Machine-learning estimates, not calculations

1. Ti(0001) on LaInO3(100) (orthorhombic perovskite structure): ML-r2SCAN+rVV10 (remark: this method failed a lab check: a work of adhesion's change between two substrates) work of separation 3.96 J m-2
2. Ti$_2$AlN(10-10)/BaAgP(10-10): ML-r2SCAN+rVV10 (remark: this method failed a lab check: work of separation) work of separation 0.76 J m-2
3. Ti(0001)/AgAlSe$_2$(103): ML-r2SCAN+rVV10 (remark: this method failed a lab check: work of separation) work of separation 2.82 J m-2
4. MoB$_2$(01-12)/Ti$_2$O(01-11): ML-r2SCAN+rVV10 work of separation 4.1 J m-2